Compound; Symmetry; Case; Theory; Remark; Result
In2TlF7; Cmmm; -; ML-r2SCAN+rVV10; -; hole mass 4.0 m_e
amorphous Nb0.6P0.4O2.5/Si gate stack; -; -; ML-r2SCAN with hybrid band edges; "a learned potential made the glass; this method failed a lab check"; electron barrier 0.61 eV
crystalline Pt3AlN4 on amorphous HfO2; -; -; ML-r²SCAN; a learned potential made the glass; unrelaxed work of separation 2.20 J/m²
PbCl2(100) (Pnma) on top of Si(110) (Fd-3m), coincidence cell 2; -; -; ML-r2SCAN+rVV10 with HSE06 band edges; -; valence offset (film less substrate) -2.49 eV
ordered Ga0.125Al0.875P; F-43m; -; ML-r²SCAN; -; estimated band gap 1.93 eV
Ti3C2Cl2/WSSe monolayer (Se side down) junction; -; -; ML-r2SCAN+rVV10; -; unrelaxed work of separation 0.29 J/m²
Y2MgIn6Se13; C2/m; neutral In vacancy, In-rich; ML-r2SCAN+rVV10; -; formation energy 3.56 eV
In7AlSb8; F-43m; Al and In on each other's sites, charge: 0; ML-r2SCAN+rVV10; -; energy to exchange two nearby atoms -0.10 eV
amorphous B82H15N3 at 1.470 g/cm³; -; -; ML-r2SCAN+rVV10; a learned potential made the glass; Young's modulus 100 GPa
MoTi3N5; Cm; point defect V_N (q = 0), at the N-rich extreme; ML-r²SCAN; -; formation energy 1.59 eV
Cu2ZnSnO3S; Cm; -; ML-r²SCAN; without LO-TO splitting; highest zone-center phonon frequency 592 cm-1
Cu3MnS4; I-42m; -; ML-r2SCAN+rVV10; -; bulk modulus 84 GPa
InGaSb2(001) (P-4m2) [zincblende (100)]/BaTiO3(100) (Amm2) interface; -; -; ML-r2SCAN+rVV10; this method failed a lab check; work of separation 0.81 J/m²
SiB2O5; Cmc21; -; ML-r²SCAN; -; bulk modulus 170 GPa
LiSr4BiTe3; Pmmn; Li on Sr's site, in the growth that favours it most; ML-r2SCAN+rVV10 with HSE06 band edges; further charges may be stable; formation energy with Fermi level in mid gap 0.64 eV
ordered Ge0.1875Si0.8125; P1; point defect Sn_Ge, under the most favorable growth conditions for the defect; ML-r2SCAN with HSE06 band edges; further charges may be stable; formation energy with Fermi level in mid gap 0.48 eV
Os2W12Nb2Ta2Ag; Cmmm; (010) facet; ML-r²SCAN; -; surface energy 2.60 J/m2
Zr6Y3LiNa2N12; P1; -; ML-r²SCAN; -; electronic permittivity by r2SCAN 8.0
Pt2Sc2O7; C2/m; -; ML-r²SCAN; -; estimated band gap 1.94 eV
SrMg2Sb2(0001) (P-3m1)/Si(100) (Fd-3m) interface, coincidence cell 2; -; -; ML-r2SCAN+rVV10; this method failed a lab check; work of separation 1.17 J/m²
a-Te82Ga7Se7Sb4; -; -; ML-r2SCAN+D3; a learned potential made the glass; formation energy 0.02 eV/atom
Bi2Se2S; Pnma; point defect As_Se, under the most favorable growth conditions for the defect; ML-r2SCAN+rVV10 with HSE06 band edges; further charges may be stable; formation energy with Fermi level in mid gap 0.72 eV
Y3O4Br; Cmcm; point defect Mg_Y; ML-r2SCAN with HSE06 band edges; further charges may be stable; transition level above valence band (0/-1) 1.20 eV
ordered Sn0.25Ge0.5Si0.25; I-42d; (101) facet; ML-GGA-PBEsol; -; surface energy 1.02 J/m2